Output of a DFT surrogate for materials that may not exist (not simulated directly)

With ML-PBEsol+U, we obtain for pyrochlore Mn<sub>2</sub>Sc<sub>2</sub>O<sub>7</sub> a highest polar longitudinal frequency of 742 cm-1.
With ML-r2SCAN+rVV10 and r2SCAN, we obtain for ScPSe<sub>2</sub>Te<sub>2</sub> in P-1 a highest polar longitudinal frequency of 459 cm-1.
With ML-r2SCAN, we obtain for Ba<sub>2</sub>BiNbO<sub>6</sub> in R-3 a highest polar longitudinal frequency of 677 cm-1.
Calculations on Sn3As12Se8S16 in P-1 with ML-r2SCAN and r2SCAN+rVV10 yield a highest polar longitudinal frequency of 383 cm-1.
Calculations on TlGd<sub>2</sub>CuS<sub>4</sub> in Cmcm with ML-r2SCAN and PBEsol yield a highest polar longitudinal frequency of 314 cm-1.
With ML-r2SCAN+U and HSE06, we obtain for Ba4Hf3O10 in Cmce a highest polar longitudinal frequency of 742 cm-1.
Calculations on KAuS<sub>2</sub> in I-42d with ML-r2SCAN yield a highest polar longitudinal frequency of 357 cm-1.
With ML-r2SCAN and r2SCAN+rVV10, we obtain for Bi2Te2S in Imm2 a highest polar longitudinal frequency of 254 cm-1.
Calculations on Sr2CaF6 in P-3m1 with ML-r2SCAN+rVV10 and r2SCAN yield a highest polar longitudinal frequency of 452 cm-1.
With ML-r2SCAN and r2SCAN+rVV10, we obtain for ordered SiTe<sub>0.5</sub>S<sub>1.5</sub> in Cm a highest polar longitudinal frequency of 608 cm-1.
With ML-r2SCAN and r2SCAN+rVV10, we obtain for BeAl<sub>5</sub>ZnGaS<sub>11</sub> in P2<sub>1</sub>/c a highest polar longitudinal frequency of 596 cm-1.
With ML-r2SCAN and r2SCAN+rVV10, we obtain for TiTa2O7 in P21/c a highest polar longitudinal frequency of 920 cm-1.
With ML-r2SCAN and r2SCAN+rVV10, we obtain for C30H26F8S2 in P-1 a highest polar longitudinal frequency of 3124 cm-1.
Calculations on K<sub>2</sub>Ag<sub>4</sub>Te<sub>3</sub> in P-1 with ML-r2SCAN+rVV10 and r2SCAN yield a highest polar longitudinal frequency of 157 cm-1.
With ML-r2SCAN, we obtain for In<sub>7</sub>BAs<sub>8</sub>S<sub>32</sub> in Pc a highest polar longitudinal frequency of 578 cm-1.
With ML-r2SCAN, we obtain for Ag<sub>5</sub>ScF<sub>8</sub> in R-3 a highest polar longitudinal frequency of 518 cm-1.
Calculations on Tl<sub>2</sub>FeAg<sub>2</sub>Te<sub>8</sub> in C2/c with ML-r2SCAN yield a highest polar longitudinal frequency of 202 cm-1.
With ML-r2SCAN+rVV10 and r2SCAN, we obtain for Ge<sub>4</sub>Mg<sub>3</sub>Se in R3m a highest polar longitudinal frequency of 322 cm-1.
Calculations on ScAlCr<sub>2</sub>S<sub>6</sub> in R3 with ML-r2SCAN+rVV10 and r2SCAN yield a highest polar longitudinal frequency of 421 cm-1.
With ML-r2SCAN+rVV10 and r2SCAN, we obtain for Na2HgGeS4 in I-4 a highest polar longitudinal frequency of 399 cm-1.
Calculations on Rb2SnBi2S6 in P-3 with ML-r2SCAN+rVV10 and r2SCAN yield a highest polar longitudinal frequency of 314 cm-1.
With ML-r2SCAN and r2SCAN+rVV10, we obtain for W<sub>3</sub>MoSe<sub>2</sub>S<sub>6</sub> in P3m1 a highest polar longitudinal frequency of 455 cm-1.
With ML-r2SCAN+rVV10 and r2SCAN, we obtain for PHF<sub>2</sub> in P2<sub>1</sub>2<sub>1</sub>2<sub>1</sub> a highest polar longitudinal frequency of 2528 cm-1.
Calculations on SrTaO<sub>3</sub>F in P-1 with ML-r2SCAN+U and HSE06 yield a highest polar longitudinal frequency of 923 cm-1.